These calculated values have been blurred a little, so none is exact.

Within the approximate r²SCAN+rVV10 with HSE06 band edges approximation, the E_c − E_F at the interface for a cubic HoMg(110)/orthorhombic AlInN₂(100) [wurtzite (11-20)] stack (remark: this method failed a lab check: a barrier's change between two metals on one substrate; 4f levels left out) takes the value about 0.56 eV.
In the case of migration of the S_O–V_O pair in wurtzite BeO (charge state +2), the ΔE_m for migration in the (0 0 1) plane from approximate r2SCAN is 2.3 eV.
For S incorporated on Ge or Si sites at the boundary between the Si₀.₇₅Ge₀.₂₅ layer and the underlying Si(001) (1.69×10¹⁴ atoms/cm²) (remark: the alloy is an ordered stand-in), the relative energy (Si site in the 2nd Si atomic layer vs. main interface site) at the approximate r2SCAN level of theory is 0.02 eV.
The entry for the Ti_Si-Hᵢ complex in 4H-SiC records the approximate HSE06 metastable (0/-) charge transition level below the CBM as about 1.54 eV.
Next is the Ca_Zr-N_O complex in monoclinic ZrO₂ (P2₁/c) (remark: the host may rearrange around Ca_Zr–N_O(0)), where approximate PBE0 puts the (+/0) charge transition level above the VBM at 3.07 eV.
Within approximate r2SCAN, the work of adhesion W_ad for rigid separation for the crystalline ScZr/ZrO₂ interface, with 2 interfacial O atoms per nm² (remark: a learned potential made the glass) comes to about 4.10 J/m².
With approximate r2SCAN, the migration barrier in all three dimensions for Zrᵢ migration in wurtzite BeO (charge state +4) (remark: In r2SCAN a form with the displaced host atom further from the guest, or the host further rearranged, lies up to 0.1 eV below the lowest compact form) is 1.6 eV.
Result for the F_O-V_O complex in magnesium oxide MgO (remark: at or just beyond a band edge in HSE06), approximate PBE0 level, (+/0) charge transition level above the VBM: about 7.10 eV.
Approximate r²SCAN+rVV10 with HSE06 band edges predicts the conduction band offset of In₂Se₃-tet with respect to GaSe for a bilayer with In2Se3-tet on top of GaSe to be -0.51 eV.
